Estimated by a model fitted to DFT

## 3C-SiC [F-43m], vacancy of C next to interstitial F
ML-predicted HSE06 results
binding energy (positive if they attract) (v_C(+1) + F_i(-1) → v_C–F_i(0)): 2.36 eV

## alpha-quartz silicon(IV) oxide, Sc_Si–As_Si
ML-estimated HSE06 results
binding energy (positive if they attract) (between neutral defects): 4.47 eV